Machine-learning estimates for materials that may not exist

Ba₂Pt₃ (space group Cmce, no. 64)
functional: ML-r²SCAN+rVV10
atomic volume: 24.8 Å³ per atom

ScNb6Si2SnBi2 (space group R-3m)
functional: ML-r²SCAN
bulk modulus under hydrostatic loading: 126 GPa